orthorhombic Gd2O7Ti2 (Cmc21, No. 36), (010) slab, from the bulk band edges
functional: ML-HSE06 hybrid DFT
ionisation energy: 7.72 eV

tetragonal Cr3K3O8Ti (I-42m, No. 121), (102) slab, from the bulk band edges
functional: ML-HSE06 hybrid DFT
ionisation energy: 4.77 eV